# Neural-network predictions for known or invented materials (not first-principles results)

| Compound | Method | Interface dipole (ID) [eV] |
|---|---|---|
| orthorhombic BaTiO3(100) covered by cubic RuAl(100) | ML-r2SCAN+rVV10 | -0.39 |
| cubic CdF2(110) covered by cubic ScN(100) | ML-r2SCAN+rVV10 | -0.22 |